{"compound": "Sm5Fe6Si9Ni12", "space_group": "P3m1", "method": "ML-r2SCAN meta-GGA", "formation energy [eV/atom]": -0.56}